Neither calculated nor measured, every value below is a machine-learned model's estimate of what the named method would find. Some random noise has been added.

This section concerns one Ga atom in place of a host Si atom in the interfacial region of Nb₂Se/Si(001) (remark: an idealized interface), whose minimum segregation energy (interface minus semiconductor interior, at the most favourable site) in ML-predicted r²SCAN is about -1.4 eV.
For an interstitial Ru atom at the Si(001) face beneath a layer of TiNi₂Ga (remark: an idealized interface), the energy of segregation (dopant at the optimal interface site minus dopant in the semiconductor) expected from ML-predicted r²SCAN is about -2.62 eV.
The value we adopt for the ML-predicted r²SCAN interface segregation energy of interstitial Ti at the buried interface of WB-covered Si(001) (remark: an idealized interface) is -2.5 eV.
For one H atom in an interstitial position in the interfacial region of amorphous La₂O₃/Ge(001) (remark: an idealized interface; a learned potential made the glass), the ML-predicted r²SCAN dopant segregation energy (positive if the dopant prefers the semiconductor interior to every interface site) is -1.48 eV.
Question: For an interstitial O atom at an interface site in the AuCu/Si(001) stack (remark: an idealized interface), what is the segregation energy (negative when the best interface site is more stable than a site inside the semiconductor) in ML-predicted r²SCAN? Answer: -0.6 eV.
We consider the Sc (hcp)/Si(001) heterointerface hosting the In-on-Si substitution (remark: an idealized interface), for which the ML-predicted r²SCAN dopant segregation energy (positive if the dopant prefers the semiconductor interior to every interface site) is -2.0 eV.
The value we adopt for the ML-predicted r²SCAN interface segregation energy (lowest-energy interface site minus semiconductor bulk site) of substitutional Bi on the Si site at the interface that Si(001) forms with YIr (remark: an idealized interface) is -1.4 eV.
In ML-predicted r²SCAN, the segregation energy (minimum dopant energy over interface sites minus its energy within the semiconductor) associated with substitutional Sb at the interface of Si(110) with an overlayer of VNi₃ (relaxed from COD 1537762) (remark: an idealized interface) is -0.79 eV.
For reference, the ML-predicted r²SCAN segregation energy per dopant atom for substitutional Si on the Ge site at an interface site in the Hf₃Ge₂/Ge(110) stack (remark: an idealized interface) is -0.4 eV.
